ML estimates for real and hypothetical materials (not first-principles results).

With ML-r²SCAN+rVV10, we obtain for the hafnium (0001) [P6$_{3}$/mmc]/silver thioarsenate (010) [Pmn2$_{1}$] interface a shortest nearest-neighbor distance across the interface of 2.45 Å.
With ML-r²SCAN+rVV10, we obtain for the thorium oxyselenide (001) [P4/nmm]/copper aluminum ditelluride (001) [I-42d] interface a shortest nearest-neighbor distance across the interface of 3.15 Å.
With ML-r²SCAN+rVV10, we obtain for the MgAu (110) [Pm-3m]/Ti$_{2}$AlC (0001) [P6$_{3}$/mmc] interface a shortest nearest-neighbor distance across the interface of 2.70 Å.
With ML-r²SCAN+rVV10, we obtain for F-43m HoAuSn(100) on R-3m NaInSe2(10-14) a shortest nearest-neighbor distance across the interface of 2.72 Å.
With ML-r²SCAN+rVV10, we obtain for the diiridium phosphide (100) [Fm-3m]/Zr$_{3}$GeO$_{8}$ (101) [I-42m] interface a shortest nearest-neighbor distance across the interface of 2.07 Å.
With ML-r²SCAN+rVV10, we obtain for the copper diselenide (001) [Pnnm]/copper (100) [Fm-3m] interface a shortest nearest-neighbor distance across the interface of 2.35 Å.
Calculations on F-43m AlP(110) on P63/mmc Ru(10-10), fit 4 with ML-r²SCAN+rVV10 yield a shortest nearest-neighbor distance across the interface of 2.24 Å.
With ML-r²SCAN+rVV10, we obtain for the LuIr$_{2}$ (111) [Fd-3m]/vanadium aluminum carbide (0001) [P6$_{3}$/mmc] interface a shortest nearest-neighbor distance across the interface of 2.49 Å.
With ML-r²SCAN+rVV10, we obtain for the germanium nitride (10-10) [P31c]/potassium hexachloroplatinate (100) [Fm-3m] interface a shortest nearest-neighbor distance across the interface of 2.28 Å.
With ML-r²SCAN+rVV10, we obtain for the dicobalt silicide (100) [Pnma]/Mg$_{3}$NF$_{3}$ (100) [Pm-3m] interface a shortest nearest-neighbor distance across the interface of 1.94 Å.
With ML-r²SCAN+rVV10, we obtain for the silver thioarsenite (11-20) [R3c]/BaCu$_{4}$S$_{3}$ (010) [Cmcm] interface a shortest nearest-neighbor distance across the interface of 2.47 Å.
Calculations on the V$_{3}$Sn (110) [Pm-3n]/lead polonide (111) [Fm-3m] interface with ML-r²SCAN+rVV10 yield a shortest nearest-neighbor distance across the interface of 2.67 Å.
With ML-r²SCAN+rVV10, we obtain for the YGe (010) [Cmcm]/scandium oxide (110) [Ia-3] interface a shortest nearest-neighbor distance across the interface of 2.19 Å.
Calculations on Fm-3m CoSi2(111) on P4mm BaTiO3(100) with ML-r²SCAN+rVV10 yield a shortest nearest-neighbor distance across the interface of 1.69 Å.
With ML-r²SCAN+rVV10, we obtain for the FeNi (001) [P4/mmm]/barium titanate (110) [P4mm] interface a shortest nearest-neighbor distance across the interface of 1.90 Å.
Calculations on the RuAl$_{2}$ (111) [Fddd]/molybdenum mononitride (10-10) [P6$_{3}$mc] interface with ML-r²SCAN+rVV10 yield a shortest nearest-neighbor distance across the interface of 1.89 Å.
With ML-r²SCAN+rVV10, we obtain for I41/amd Sn(100) on I-42d AgGaSe2(103), fit 2 a shortest nearest-neighbor distance across the interface of 2.68 Å.
Calculations on Fm-3m NbC(100) on Fm-3m ThP(100), fit 2 with ML-r²SCAN+rVV10 yield a shortest nearest-neighbor distance across the interface of 2.61 Å.
With ML-r²SCAN+rVV10, we obtain for the magnesium orthogermanate (111) [Fd-3m]/magnesium stannide (111) [Fm-3m] interface a shortest nearest-neighbor distance across the interface of 1.94 Å.
With ML-r²SCAN+rVV10, we obtain for the aluminum antimonide (110) [F-43m]/magnesium aluminate (110) [Fd-3m] interface a shortest nearest-neighbor distance across the interface of 1.77 Å.
Calculations on the CaPdF$_{6}$ (01-12) [R-3]/boron nitride (111)B [F-43m] interface, lattice match 2 with ML-r²SCAN+rVV10 yield a shortest nearest-neighbor distance across the interface of 1.36 Å.
Calculations on the arsenic (0001) [R-3m]/SrGa$_{2}$Te$_{4}$ (110) [Cccm] interface, lattice match 2 with ML-r²SCAN+rVV10 yield a shortest nearest-neighbor distance across the interface of 3.06 Å.
With ML-r²SCAN+rVV10, we obtain for the SrMg$_{2}$Sb$_{2}$ (10-11) [P-3m1]/silver hexafluoroantimonate (110) [Ia-3] interface a shortest nearest-neighbor distance across the interface of 1.93 Å.
Calculations on the iron carbide (010) [Pnma]/barium stannate (100) [Pm-3m] interface, lattice match 2 with ML-r²SCAN+rVV10 yield a shortest nearest-neighbor distance across the interface of 1.92 Å.
With ML-r²SCAN+rVV10, we obtain for the thorium oxytelluride (001) [P4/nmm]/germanium telluride (110) [Fm-3m] interface a shortest nearest-neighbor distance across the interface of 3.40 Å.
With ML-r²SCAN+rVV10, we obtain for the silver (110) [Fm-3m]/strontium molybdate (001) [I4$_{1}$/a] interface a shortest nearest-neighbor distance across the interface of 2.39 Å.
With ML-r²SCAN+rVV10, we obtain for the tantalum(V) nitride (110) [Cmcm]/lanthanum monotelluride (100) [Fm-3m] interface a shortest nearest-neighbor distance across the interface of 2.38 Å.
With ML-r²SCAN+rVV10, we obtain for the nickel (100) [Fm-3m]/beryllium telluride (110) [F-43m] interface a shortest nearest-neighbor distance across the interface of 2.18 Å.
With ML-r²SCAN+rVV10, we obtain for the titanium disulfide (0001) [P-3m1]/zirconium (10-11) [P6$_{3}$/mmc] interface, lattice match 2 a shortest nearest-neighbor distance across the interface of 2.51 Å.
Calculations on the ditungsten carbide (101) [Pbcn]/YGe$_{3}$ (010) [Cmcm] interface, lattice match 2 with ML-r²SCAN+rVV10 yield a shortest nearest-neighbor distance across the interface of 2.42 Å.
Calculations on the Ru$_{2}$Si (001) [Pnma]/copper aluminum disulfide (101) [I-42d] interface with ML-r²SCAN+rVV10 yield a shortest nearest-neighbor distance across the interface of 2.23 Å.
Calculations on F-43m InAs(110) on P-1 HfZrO4(001) [baddeleyite (001)] with ML-r²SCAN+rVV10 yield a shortest nearest-neighbor distance across the interface of 2.16 Å.